Estimates, from a fitted model

# ML-estimated rigidity [GPa]; ML-estimated formation enthalpy [eV/atom]; ML-estimated characteristic Debye temperature [K]; ML-estimated bulk modulus K [gigapascals]
Ti10Si6N: 108 -0.92 597 150
SrYb2Cl8: 15.2 -2.60 214 32
trigonal CaZn2Ni2 (P-3m1): 33.9 -0.25 309 80
Mg2Si0.49Ge0.2Sn0.3Bi0.01: 41.9 -0.27 455 50
Mg0.8Sc0.2B2: 129 -0.39 1010 150
Ta4RuC3: 155 -0.59 433 300
Na2Ti3Ni7O14: 70 -2.05 556 150
rhombohedral Li4ZrSn2 (R-3m): 29.0 -0.46 309 44
Cs0.02Li1.98O2: 48.0 -1.66 685 65
Sr3Ho0.01Li1.99: 5.4 -0.03 164 13
CsTaRb2Se4: 6.0 -1.30 118 14
tetragonal Ce3Si2 (P4/mbm): 30.2 -0.74 230 53
MgTl2F4: 20.0 -2.63 224 41
Ho4Mg2Zr3Co4Ir: 30.6 -0.34 237 80
ZnCo7: 72 -0.04 425 170
CsScI4: 6.4 -1.56 110 11
La2SrAl2O7: 98 -3.62 552 160
orthorhombic As0.03P0.97 (Cmce): 21.2 -0.04 300 27
SrSb4: 15.7 -0.46 172 32
TiB0.4Sb0.6: 75 -0.76 408 130
Nb3Cr6HgAs3O25: 63 -2.17 475 120
TiFeNi: 67 -0.34 401 160
ZnIr: 87 -0.23 330 220
AlC2O3: 26.3 -1.74 471 39